Machine-learning estimates, not calculations

{"formula": "4H-SiC", "case": "F–P defect pair (F(Si)–P(C))", "xc": "ML-hybrid DFT (HSE06)", "binding energy (positive means attraction) for (F(Si)–P(C))× formed from F(Si)′ + P(C)• [eV]": 2.54}
{"formula": "C", "sg": "Fd3̄m", "case": "Ge–Zn defect pair (Ge(C)–Zn(C))", "xc": "surrogate hybrid DFT (HSE06)", "binding energy (positive means attraction) for (Ge(C)–Zn(C))• formed from Ge(C)× + Zn(C)• [eV]": 1.49}